Estimates, from a fitted model

Each compound, then its ML-estimated shear sound velocity [km/s]
Bi2 Cl9 K3: 1.55
LuNi0.9Co0.1Sb: 2.58
Ga1 Rh1 Y1 (F-43m, #216): 1.98
Bi1 Li1 Se2: 1.80
Nb3.81Ge0.19: 2.10
DyNi0.98Co0.02Sb: 2.56
Al1 Au1 Ti2: 2.61
Cd1 O8 S2 Tb1 (Pbca, #61): 2.60
Al1 Fe3 Pd3: 2.62
Gd1 Mo6 S8: 2.77
C1 Hf2 Os1: 2.75
Pr0.75Nd2.25Zn0.5SnS7: 2.52
C2 Si1 Zr3: 4.55
Nd0.02Er0.98: 1.82
PtBr4: 1.21
Cd1 Hf1 N2: 2.86
K4Mo2NCl8O9: 1.60
Br3 Lu1: 1.38
Br4 Pd1: 1.23
Mg2.99Y0.01Sb1.6Bi0.4: 1.85
K2CsN: 1.39
Mn1.071Cd0.0027Zn0.0063Ag0.02Te (P6_3/mmc, #194): 1.91
Al1 Ge1 Pd2: 1.88
LuSiNi: 2.82
B1 S1 Ti2: 4.99
LiHoSi: 3.29
MoC: 5.1
Hg1 Zr2: 2.19
Si0.98Ga0.02 (P6_3/mmc, #194): 4.74
Mg2Si0.396Ge0.044Sn0.55Bi0.01: 3.51
As1 Ca1 K1: 2.35
Pd2 Sn2 Ti1 Zn1: 2.34